Estimates, from a fitted model

Columns: ML-estimated heat of formation [eV/atom]; ML-estimated thermal conductivity κ [W/(m K)]
Cr2Tl3, 0.21 3.92
Mn6Sb0.8N4.6, -0.40 8.9
GeIn, 0.03 16.5
I9InNi3, -0.38 0.87
Ga3Pt, -0.47 15.0
H14N2O14Pb, -0.76 0.95
S4Y3, -2.4 3.90
Cl12I2NiTc3, -0.8 1.22
Cl6NaRb2Y, -2.5 0.95
K3P3Pr2, -1.0 1.82
AsF3 (trifluoroarsine) (space group P21/c), -2.2 1.27
Se9O26, -0.53 3.88
Cs2KLuI6, -1.7 0.471
Al2MnN3, -1.3 15.2
Al2CrIn, -0.08 12.1
C2Sc, -0.29 56
CoGa2, -0.26 34.8
FeHf3O, -1.2 7.1
IOSm, -3.0 2.85
Mg2Na3, 0.02 43.5
GaH3 (gallium(III) hydride), 0.17 6.0
MgO4Te (space group P2/c), -1.9 13.4
In2Si3, 0.06 10.8
LiTa, 0.12 28.6
Al2N4Sr3, -1.2 2.70
Mo2.84Ir1.16, -0.11 15.4
NaInH2CO5, -1.6 1.81
W2C3, -0.15 96
La2Se5, -1.7 1.50
Ir3S4, -0.47 17.0
Ba4SiN4, -1.0 1.18
FeAg2GeS4, -0.42 0.78